Throughout this document, values are a machine-learned model's estimates of what the named functional would produce, not calculations or measurements. Some random noise has been added.

This section concerns a vacancy with one Bi and two B on neighbouring lattice sites in silicon, whose overall cluster binding energy (all species neutral, positive when more stable than the fully separated parts) in ML-HSE06 is 3.5 eV.
Method: ML-HSE06; property: defect binding energy (pair and separate parts all uncharged, positive means bound); structure: the Te_P substitutional defect in the first coordination shell of the Hf_i defect in InP; value: about -0.1 eV.
Applied to the Al_i defect where ScSi (CrB type) meets Si(111) (remark: an idealized interface), ML-r2SCAN gives the segregation energy (minimum dopant energy over interface sites minus its energy within the semiconductor) as -1.1 eV.
What does ML-HSE06 give for the cluster binding energy (isolated neutral vacancy and dopants minus the neutral cluster) of a single MgBe2V defect in Ge (Fd-3m)? 2.7 eV.
Q: What is the ML-HSE06 defect binding energy (pair and separate parts all uncharged, positive means bound) for the C_As substitutional defect and an interstitial B atom side by side in zinc-blende AlAs? A: about 3.49 eV.
System: the Al interstitial at the boundary between Ge(110) and a film of Hf (remark: an idealized interface); functional: ML-r2SCAN; segregation energy (final minus initial energy as the dopant leaves the semiconductor interior for the best interface site): -2.88 eV.
